Estimates for ideal, clean interfaces

formula; method; remark; ideal work of separation [J m⁻²]
rhombohedral RbNdSe₂(101̄4)/cubic MgSe₂(110) junction; ML-r2SCAN+rVV10; -; 0.55
hexagonal Pd₂Si(0001)/cubic HfO₂(111) junction; ML-r2SCAN+rVV10; this method failed a lab check: work of separation; 1.11
P42/mnm TaO2(100) on F-43m AlSb(111)B; ML-r2SCAN+rVV10; this method failed a lab check: work of separation; 0.73
tetragonal In(110)/tetragonal MoO₂(001) junction; ML-r2SCAN+rVV10; -; 1.06
cubic V(111)/hexagonal TaSi₂(0001) junction; ML-r2SCAN+rVV10; -; 4.8
I4/mmm Gd2BiO2(101) on P63/mmc SrIn2P2(0001); ML-r2SCAN+rVV10; this method failed a lab check: work of separation; 1.07
tetragonal PdS(001)/cubic CdTe(100) junction; ML-r2SCAN+rVV10; -; 0.9
Pt(111) bonded to Nb-terminated Nb₂AlC(0001); ML-r2SCAN+rVV10; this method has passed no lab check, and failed one on pairs that react; 6.05
rhombohedral CdCl₂(0001)/monoclinic MgGeO₃(111̄) junction; ML-r2SCAN+rVV10; -; 0.33
trigonal Sc₂C(0001)/rhombohedral LiCoO₂(0001) junction; ML-r2SCAN+rVV10; this method failed a lab check: work of separation; 0.84
monoclinic Cu₆Sn₅(001)/cubic TlCl(110) junction; ML-r2SCAN+rVV10; this method failed a lab check: work of separation; 0.75
hexagonal Ta₂AlC(0001)/orthorhombic Pt₂Ge₃(100) junction; ML-r2SCAN+rVV10; -; 4.08
tetragonal In(110)/cubic ZnSe(110) junction; ML-r2SCAN+rVV10; this method failed a lab check: work of separation; 0.61
orthorhombic TiGe₂(010)/rhombohedral MgTiO₃(0001) junction; ML-r2SCAN+rVV10; this method failed a lab check: work of separation; 0.82
cubic ThSe(100)/cubic HoMg(100) junction; ML-r2SCAN+rVV10; -; 1.41
hexagonal Os(101̄1)/orthorhombic HfSi(210) junction; ML-r2SCAN+rVV10; -; 5.26
orthorhombic MoP₂(111)/hexagonal TiSe(101̄0) junction; ML-r2SCAN+rVV10; -; 1.24
Pnma Cr3C2(100) on Fm-3m BaO(100); ML-r2SCAN+rVV10; this method failed a lab check: work of separation; 1.24
Pm-3m FeNi3(111) on Im-3m Ta(100); ML-r2SCAN+rVV10; -; 4.49
tetragonal ThOS(001)/hexagonal CuScO₂(112̄0) junction; ML-r2SCAN+rVV10; -; 0.74
cubic Ni₃Ge(110)/cubic Li(111) junction; ML-r2SCAN+rVV10; -; 2.75
trigonal Sb₂Te(0001)/cubic LaCd(110) junction; ML-r2SCAN+rVV10; -; 1.37
cubic Co₂MnGa(100)/cubic VIr₃(100) junction; ML-r2SCAN+rVV10; -; 5.95
Pt(111) bonded to Ta₂Si(101); ML-r2SCAN+rVV10; this method has passed no lab check, and failed one on pairs that react; 5.17
tetragonal NbGa₃(001)/orthorhombic CoB(110) junction; ML-r2SCAN+rVV10; -; 3.71
Pm-3m ScRh3(111) on Cmcm KCuO2(110); ML-r2SCAN+rVV10; this method failed a lab check: work of separation; 1.96
orthorhombic IrSi(101)/monoclinic GdNbO₄(110) junction; ML-r2SCAN+rVV10; this method failed a lab check: work of separation; 1.21
P63/mmc NiAs(10-11) on I4/m Zr5Te4(100); ML-r2SCAN+rVV10; -; 1.14
Pd(001) on La-ended La2SiO5(010) (X1 oxyorthosilicate structure); ML-r2SCAN+rVV10; this method failed a lab check: a work of adhesion's change between two substrates; 1.11
tetragonal AlInP₂(100) [zincblende (110)]/cubic ZnAl₂O₄(110) junction; ML-r2SCAN+rVV10; -; 1.7
cubic Ag(100)/tetragonal V₃B₂(201) junction; ML-r2SCAN+rVV10; -; 2.79
hexagonal NbGe₂(101̄0)/tetragonal ZnSnAs₂(110) junction; ML-r2SCAN+rVV10; this method failed a lab check: work of separation; 1.61